Estimated by a model fitted to DFT

CuAu-I ordered GaInAs2 (P-4m2), C(i)-Cr(i) pair, an ordered alloy by ML-estimated HSE (remark: shallow levels aren't counted) → E(2+/+) - E_VBM 0.13 eV
gallium antimonide (GaSb), Sc(Ga)-V(Sb) pair by ML-HSE → binding energy for Sc(Ga)^{×} + V(Sb)′ → (Sc(Ga)-V(Sb))′ (positive means attraction) 0.66 eV
aluminum nitride (AlN), Li(Al)-C(i) pair by ML-estimated HSE (remark: shallow levels aren't counted) → E(2+/+) - E_VBM 1.29 eV
LaAlO3 (R-3c), Au migration by the interstitial mechanism, rhombohedral, charge +3 by surrogate r²SCAN → migration barrier 2.51 eV
HZO (HfZrO4) (Pc), Ba(Zr)-P(Zr) pair, an ordered alloy by estimated HSE → binding energy for Ba(Zr)′′ + P(Zr)′ → (Ba(Zr)-P(Zr))′′′ (positive means attraction) 0.45 eV
β-silicon nitride, B(Si)-Sc(Si) pair by ML-estimated HSE → binding energy for B(Si)^{×} + Sc(Si)^{×} → (B(Si)-Sc(Si))^{×} (positive means attraction) 1.04 eV
C (Fd-3m), Cl on C's site next to interstitial F by ML-predicted HSE (remark: shallow levels aren't counted) → E_CBM - E(+/0) 2.01 eV
3C-SiC (F-43m), Pd on C's site next to Sc on C's site by ML-estimated HSE → binding energy for Pd(C)^{•} + Sc(C)^{••} → (Pd(C)-Sc(C))^{•••} (positive means attraction) 0.66 eV
gallium nitride (GaN), Hf(Ga)-Li(i) pair by ML-predicted HSE → binding energy for neutral pair from neutral constituents (positive means attraction) -0.39 eV
baddeleyite (zirconium dioxide), Lu atom occupying a Zr lattice site adjacent to a vanadium interstitial by surrogate HSE (remark: shallow levels aren't counted) → E(-/2-) - E_VBM 5 eV
indium phosphide (InP), Sn(In)-Li(i) pair by surrogate HSE → binding energy for Sn(In)^{•} + Li(i)^{•} → (Sn(In)-Li(i))^{••} (positive means attraction) -0.35 eV
cassiterite (tin dioxide), Ca(Sn)-N(O) pair by surrogate HSE → binding energy for Ca(Sn)^{×} + N(O)^{••••} → (Ca(Sn)-N(O))^{••••} (positive means attraction) 3.7 eV
cubic calcium fluoride, C(Ca)-C(F) pair by ML-estimated HSE → binding energy for neutral pair from neutral constituents (positive means attraction) 5.49 eV
gallium arsenide (GaAs), P(As)-F(i) pair by estimated HSE → binding energy for P(As)^{×} + F(i)′ → (P(As)-F(i))′ (positive means attraction) 0.12 eV
α-quartz germania, Si(Ge)-Li(i) pair by ML-HSE → binding energy for neutral pair from neutral constituents (positive means attraction) 0.06 eV
monoclinic hafnia (P21/c), La(Hf)-Fe(i) pair by estimated HSE → binding energy for Fermi energy at mid-gap (positive means attraction) 0.51 eV
zinc selenide (ZnSe), Cl(Se)-Si(Se) pair by estimated HSE (remark: shallow levels aren't counted) → E_CBM - E(+/0) 1.61 eV
copper(I) oxide (Cu2O) (Pn-3m), Be(i)-H(i) pair by ML-predicted HSE → binding energy for Be(i)^{•} + H(i)^{×} → (Be(i)-H(i))^{•} (positive means attraction) 1.2 eV
Ga2O3 (C2/m), Nb migration by the vacancy mechanism, β-phase, on Ga's site, paired with a vacancy of Ga, charge -3 by surrogate r²SCAN → migration barrier 2.53 eV
θ-aluminum oxide, Lu(Al)-Sc(Al) pair by ML-estimated HSE → binding energy for neutral pair from neutral constituents (positive means attraction) 0.03 eV
zinc-blende SiGe, S(Si)-Sc(Ge) pair, an ordered alloy by estimated HSE → binding energy for S(Si)^{•} + Sc(Ge)′ → (S(Si)-Sc(Ge))^{×} (positive means attraction) 1.08 eV
2H-tungsten disulfide (P63/mmc), As(W)-N(S) pair by ML-HSE → binding energy for Fermi energy at the valence band edge (positive means attraction) -0.15 eV
2H-tungsten diselenide, F(Se)-Li(i) pair by estimated HSE → binding energy for neutral pair from neutral constituents (positive means attraction) 0.73 eV
Si2N2O (Cmc21), F on O's site next to Sc on Si's site by ML-predicted HSE → binding energy for F(O)^{•} + Sc(Si)^{×} → (F(O)-Sc(Si))^{•} (positive means attraction) 1.16 eV
low quartz (silica), B(Si)-O(i) pair by ML-HSE (remark: shallow levels aren't counted) → E(-/3-) - E_VBM 5.49 eV
zinc-blende ZnS, N(S)-Na(i) pair by estimated HSE → binding energy for neutral pair from neutral constituents (positive means attraction) 3.81 eV
diamond cubic Si (Fd-3m), interstitial Cu next to interstitial Li by ML-HSE → binding energy for neutral pair from neutral constituents (positive means attraction) 0.41 eV
ceria (CeO2) (Fm-3m), Zn on Ce's site next to interstitial Co by ML-predicted HSE (remark: shallow levels aren't counted) → E(4+/3+) - E_VBM 0.32 eV
aluminum arsenide (AlAs), He diffusing interstitially, q = 0 by surrogate r²SCAN → migration barrier 0.82 eV
LiTaO3 (R3c), Sb migration by the interstitial mechanism, rhombohedral, charge +3 by ML-predicted r²SCAN → migration barrier 1.93 eV
CoSi2 (Fm-3m), Lu migration by the vacancy mechanism, fluorite-type, on Si's site, paired with a vacancy of Si by ML-estimated r²SCAN → migration barrier 2.34 eV
titanium dioxide (TiO2) (I41/amd), As diffusing interstitially, anatase, q = +1 by estimated HSE → migration barrier 1.23 eV